# Approximate values from a learned model for possibly hypothetical materials (not first-principles results)

| crystal | space group | method | electron effective mass [m_e] |
|---|---|---|---|
| LiCeMg2H8 | P-3 | ML-r2SCAN meta-GGA | 19 |
| strontium orthoborate | C2/m | ML-r2SCAN meta-GGA | 0.5 |
| ordered Rb1.5K0.5TlF3 | C2/m | ML-r2SCAN+rVV10 | 0.7 |
| Li4Ca3Be3Zn3P8 | C2 | ML-r2SCAN meta-GGA | 0.5 |